Cr3SiB4 [Pmmm], (111) surface
functional: ML-r2SCAN meta-GGA
work function: 4.87 eV